formula, space group, theory, compression modulus [GPa]
Rb3BaHf2W2O12, No. 115, ML-r2SCAN+rVV10, 196
NiIr2Sn3 intermetallic, No. 38, ML-r2SCAN, 156
TiS5C6, No. 12, ML-r2SCAN, 28
Ti2SC3, No. 194, ML-r2SCAN, 180
La8Gd4As3Se6N3, No. 10, ML-r2SCAN, 77
CsRbNi2Hf2Ta2O12, No. 51, ML-r2SCAN, 78
La2YbBBr3, No. 123, ML-r2SCAN+rVV10, 38
CaBi2Al2, I4/mmm, ML-r2SCAN, 42
V4Mn5 intermetallic, No. 139, ML-PBEsol, 258
Rh5Si6 (rhodium silicide), No. 71, ML-r2SCAN, 202
Pt3RuOs2S3 (platinum ruthenium osmium sulfide), No. 51, ML-r2SCAN, 199
Pr2B2Sb, C2/c, ML-r2SCAN, 74